Surrogate-model predictions

With ML-r2SCAN+rVV10, we obtain for a C (100) [Fd-3m]/MgV2O6 (10-1) [C2/m] stack an ideal work of separation (W_sep) of 0.99 J/m².
Calculations on a TiSi2 (010) [Cmcm]/TaIrTe4 (001) [Pmn21] stack with ML-r2SCAN+rVV10 yield an ideal work of separation (W_sep) of 1.17 J/m².
With ML-r2SCAN+rVV10, we obtain for a LiZnN (100) [F-43m]/ZrO2 (11-1) [P21/c] stack an ideal work of separation (W_sep) of 1.01 J/m².
With ML-r2SCAN+rVV10, we obtain for a Ba3TiS5 (001) [I4/mcm]/SrZrO3 (010) [Pnma] stack an ideal work of separation (W_sep) of 0.99 J/m².
With ML-r2SCAN+rVV10, we obtain for an YIr2 (111) [Fd-3m]/Na2PtO2 (011) [Immm] stack (remark: this method failed a lab check: work of separation) an ideal work of separation (W_sep) of 1.4 J/m².
Calculations on a Cu (110) [Fm-3m]/RbSmS2 (0001) [R-3m] stack with ML-r2SCAN+rVV10 (remark: this method failed a lab check: work of separation) yield an ideal work of separation (W_sep) of 0.35 J/m².
Calculations on a LaSb (100) [Fm-3m]/LuRh2 (100) [Fd-3m] stack with ML-r2SCAN+rVV10 yield an ideal work of separation (W_sep) of 2.12 J/m².
With ML-r2SCAN+rVV10, we obtain for P4/mmm TiAlN2(001) [rock salt (100)] on F-43m ScNiSb(100) (remark: this method failed a lab check: work of separation) an ideal work of separation (W_sep) of 2.22 J/m².
Calculations on a PdCoO2 (0001) [R-3m]/GaSe (0001) [P-6m2] stack with ML-r2SCAN+rVV10 (remark: this method failed a lab check: work of separation) yield an ideal work of separation (W_sep) of 1.82 J/m².
Calculations on CuAu(101) on ZnGa2O4(001) (spinel structure) with ML-r2SCAN+rVV10 (remark: this method failed a lab check: a work of adhesion's change between two substrates) yield a separation work of 0.98 J/m².
With ML-r2SCAN+rVV10, we obtain for a Sm2O2S (0001) [P-3m1]/CdF2 (111) [Fm-3m] stack an ideal work of separation (W_sep) of 1.6 J/m².
Calculations on Cmcm ZrGe2(010) on P6/mmm Li3N(11-20) with ML-r2SCAN+rVV10 (remark: this method failed a lab check: work of separation) yield an ideal work of separation (W_sep) of 2.14 J/m².